ML-HSE06 hybrid DFT gives Ba$_6$Cu$_7$Te$_2$S$_9$ (space group Pmmn) an estimated band gap of 0.00 eV.
ML-r2SCAN with HSE06's shift predicts that amorphous Si93Y7 oxide (remark: a learned potential made the glass; this method failed a lab check) has an estimated Tauc band gap of 7.00 eV.
an ML model of a dielectric-dependent hybrid+SOC gives β-Al0.25In0.5Ga1.25O3/β-Al0.75In0.25GaO3 on β-Al0.25Ga1.75O3(001) (remark: this method failed a lab check) a VBO (β-Al$_{0.25}$In$_{0.5}$Ga$_{1.25}$O$_3$ relative to β-Al$_{0.75}$In$_{0.25}$GaO$_3$) of 0.23 eV.
ML-r2SCAN with hybrid band edges gives a film of a-Hf$_{0.8}$P$_{0.2}$O$_{2.1}$ on monolayer MoS$_2$ (remark: a learned potential made the glass; this method failed a lab check) a CBO (Hf$_{0.8}$P$_{0.2}$O$_{2.1}$ relative to MoS$_2$) of 2.41 eV.
ML-r2SCAN+rVV10 gives the (141) surface of Ba3ThS7 (space group Imm2) a surface energy σ of 0.61 J m-2.
an ML model of the study of adsorption in HSE06+D4 (starting from r2SCAN's structures) gives the (100) face of RhBiMg (space group P2$_1$/c) an adsorption energy of oxygen from HSE06 with the D4 dispersion correction of 0.14 eV.
ML-r2SCAN meta-GGA gives NbGa$_4$Cu$_3$Rh$_4$Au$_4$ (space group Cm) a bulk modulus of 175 GPa.
ML-r2SCAN+D3 predicts that amorphous Ga16Ge6Se70S8 (remark: a learned potential made the glass) has an estimated energy gap excluding band tails of 1.41 eV.
ML-r2SCAN meta-GGA gives melt-quenched amorphous Si$_{0.5}$Al$_{0.33}$Zr$_{0.17}$O$_x$ (remark: a learned potential made the glass) a low-frequency dielectric constant of 6.94.
ML-r2SCAN+rVV10 with HSE06 band edges predicts that an O-for-Br substitution (OBr) in Cs$_3$Bi$_2$Br$_9$ (space group P$\bar{3}$m1) (remark: further charges may be stable) has an ε(0/−1) − E$_v$ of 0.94 eV.
ML-r2SCAN with HSE06 band edges predicts that the Nb$_3$Au/Ge(111) metal-semiconductor junction (remark: this method failed a lab check) has a Schottky barrier to the conduction band of 0.50 eV.
ML-HSE06 hybrid DFT gives Sc3Tl3Se2Br14 (space group Pmm2) an estimated band gap of 2.51 eV.